Wherever a method is named below, the value is a machine-learned estimate of what it would give, not a calculation or measurement. Some random noise has been added.

ML-r2SCAN puts the impurity-modified work of separation for Ru(0001) deposited over F at an areal density of 10.6 nm^-2 on Al2SiO5(001) (andalusite structure) (remark: not checked against measurements) at 0.8 J/m².
The ML-r2SCAN+rVV10 prediction for the relaxed separation work (lower of the values for leaving the impurity on the film or on the substrate) of Fe(110) bonded to B-ended aluminium diboride-type TiB2(0001) with 6.3 atoms/nm² of Cl in between (remark: this method has passed no lab check, and failed one on pairs that react) is 1.1 J/m2.
In this work, the interfacial work of separation for Pt(111) on B-ended rhenium diboride-type ReB2(0001) with 11.8 atoms of Cl per square nanometre between them (remark: not checked against measurements) at the ML-r2SCAN level is about 1.2 J/m².
For reference, the ML-r2SCAN+rVV10 work of separation (relaxed, with the impurity staying on whichever surface gives the lower energy) for Ti-ended Mn5Si3-type Ti5Si3(0001) coated with Sn(100), with F at 1.19 monolayer coverage at the boundary (remark: this method has passed no lab check, and failed one on pairs that react) is about 0.37 J/m2.
For the relaxed separation energy per unit area for an interface holding S at a dose of 9.2e14 cm^-2 between Pd(111) and baddeleyite-type HfO2(111) (remark: this method failed a lab check: a work of adhesion's change between two substrates), the ML-r2SCAN+rVV10 value is 0.2 J/m².
If ML-r2SCAN is used for the Ti(0001)/NbO(110) (niobium monoxide structure) stack with N at 0.90 monolayer coverage between the layers (remark: not checked against measurements), the resulting relaxed work of separation is 2.6 J/m2.
We consider an overlayer of NiAl(110) on Mo2C(111) (ζ-Fe2N structure) with 6.1 atoms/nm² of F at the buried interface (remark: not checked against measurements), for which the ML-r2SCAN interfacial work of separation is about 0.7 J/m2.
For the In(101)-on-Hf-ended SrHfO3(101) (orthorhombic perovskite structure) interface carrying 9.0 atoms/nm² of S (remark: not checked against measurements), we find the ML-r2SCAN relaxed separation work (lower of the values for leaving the impurity on the film or on the substrate) to be 0.4 J/m2.
Turning to the Al3Sc(111)-on-VSi-ended A15-type V3Si(001) interface carrying 13.0 B atoms per square nanometre (remark: not checked against measurements), the ML-r2SCAN work of adhesion (energy per area to part the interface into relaxed surfaces, leaving the impurity where the energy is lower) amounts to about 2.74 J/m².
Evaluating the separation energy per unit area (after relaxation, impurity kept on the side that minimizes the energy) for Ta(110) deposited over 1.2e15 H atoms per square centimetre on B-type pentoxide-type Ta2O5(100) (remark: not checked against measurements) with ML-r2SCAN gives about 0.8 J/m2.
